Estimates, from a fitted model

Columns: ML-estimated bandgap [eV]; ML-estimated compression modulus [GPa]
In0.06Ga0.94N 3.03 191
In0.28Ga0.72P 2.19 82
AlF2.97Cl0.03 11.33 41.8
Tl2Ga6Ge4Pb3O21 3.59 67
K3Bi0.2As1.8Br9 2.42 14.0
Ti2.3Ir0.7O5 1.25 200
TeZnPt2O6 1.90 136
Ni0.09Co2.91KSn2O6 1.76 61
MgGeGa2Se6 2.50 38.2
Tb(GeTe)3 0.49 37.5
Ba2H6Fe 1.94 42.4
Ag2MnP2S6 2.29 31.2
ZnAg2GeS4 2.54 62
Ba2TaN3 [P63mc, hexagonal] 2.31 68
Sn0.9Cd0.1O2 3.78 204
SrTeMo2O9 3.14 55